Estimated by a model fitted to DFT

crystal & symmetry & case & theory & remark & result \\
\hline
bixbyite In2O3 & - & nearest-neighbor pair of substitutional rhenium on the indium sublattice and magnesium in place of one indium atom & ML-estimated HSE06 & - & binding energy of the neutral pair 2.39 eV \\
zinc-blende ZnS & F-43m & In on Zn's site next to O on S's site & ML-HSE06 & shallow levels aren't counted & +1/0 ionization level above the VBM 3.02 eV \\
monoclinic HfO2 & P21/c & nearest-neighbor pair of interstitial Hf and Si on the Hf site & ML-estimated HSE06 & - & pair binding energy (Si_Hf(-1) + Hf_i(0) → Si_Hf–Hf_i(-1)) 2.65 eV \\
bulk 2H-WS2 & - & 1NN complex of P occupying one W site with Ti occupying one W site & ML-predicted HSE06 & shallow levels aren't counted & transition level above valence band (0/-1) 0.08 eV \\
cubic Sc2O3 & Ia-3 & Al on Sc's site next to interstitial vanadium (V, which isn't a vacancy) & surrogate HSE06 & - & binding energy for Fermi level in the middle of the gap (energy released on pairing) 0.59 eV \\
monoclinic ZrO2 & - & Ta on Zr's site next to W on Zr's site & ML-HSE06 & shallow levels aren't counted & +1/0 level, VBM-referenced 4.51 eV \\
rutile GeO2 & - & substitutional Te on the O sublattice paired with a Te_O substitution & ML-HSE06 & - & association energy for Te_O(+1) + Te_O(+2) → Te_O–Te_O(+3) 0.93 eV \\
Y2O3 & Ia-3 & interstitial Hf diffusion, bixbyite, charge +2 & ML-HSE06 & - & migration energy 2.08 eV \\
Ga2O3 & C2/m & diffusing W interstitials [0], β-phase & estimated r2SCAN & - & activation energy for migration 1.29 eV \\
silicon & - & N_i-Na_i pair & ML-HSE06 & shallow levels aren't counted & ε(+2/+1) − E_V 0.06 eV \\
Si3N4 & - & C on the N site paired with a N vacancy in the +2 charge state, β-phase & ML-predicted HSE06 & - & hopping barrier for long-range diffusion 3.95 eV \\
w-AlN & - & Mg_Al-Sr_Al complex & estimated HSE06 & - & binding energy evaluated at the conduction band's bottom -0.52 eV \\
anatase (TiO2) & - & Sn_Ti substitution next to substitutional Y on the Ti sublattice & ML-estimated HSE06 & - & binding energy of the -1 complex -0.06 eV \\
4H-SiC & - & N_int in the -3 charge state & estimated r2SCAN & - & rate-limiting migration barrier 2.57 eV \\
SiGe & F-43m & interstitial Re atoms carrying total charge -1, ordered zinc-blende & ML-r2SCAN & - & long-range migration barrier 1.33 eV \\
zinc-blende GaAs & - & complex of a H_i interstitial and an extra, interstitial O atom & ML-predicted HSE06 & - & defect-pair binding energy for H_i(+1) + O_i(0) → H_i–O_i(+1) 0.46 eV \\